compound  symmetry  case  theory  formation energy [eV]
Al8 C9 N3 Ti20  R-3m, rhombohedral  V_N^{0}, nitrogen-rich environment  ML-r2SCAN meta-GGA  4.28
Al1 Cr4 V5  P4/mmm, tetragonal  Va_Al^{0}, aluminum-rich environment  ML-r2SCAN meta-GGA  3.05
Mg5 Se4 Te1  I-4m2, tetragonal  V_Se^{0}, selenium-rich environment  ML-r²SCAN+rVV10  4.55
Cs1 F3 Hg1  Pm-3m, cubic  V_Cs^{0}, cesium-rich environment  ML-r2SCAN meta-GGA  5.71
Hf1 Hg4 Ti3  Fm-3m, cubic  V_Ti^{0}, titanium-rich environment  ML-r2SCAN meta-GGA  0.99
Bi3 Ga5 Ni9 P12 Y6  P-43m, cubic  V_Bi^{0}, bismuth-rich environment  ML-r2SCAN meta-GGA  0.70
Hf3 In4 Pd3 Rh1 Sc1  R3m, rhombohedral  V_Hf^{0}, hafnium-rich environment  ML-r2SCAN meta-GGA  2.54
KNa2MnGa2O6(OH)4  P1  neutral O vacancy, O-rich  ML-r2SCAN meta-GGA  0.13
LaFe2Al20  Fd-3m  neutral La vacancy, La-rich  ML-r2SCAN meta-GGA  2.65
Ba10Al7SnPd3  P213  neutral Al vacancy, Al-rich  ML-r2SCAN meta-GGA  1.29
Zr5CuAg3  P63/mcm  neutral Ag vacancy, Ag-rich  ML-r2SCAN meta-GGA  1.62
Hf7 N8 Ta1  Fm-3m, cubic  V_Ta^{0}, tantalum-rich environment  ML-r2SCAN meta-GGA  -0.07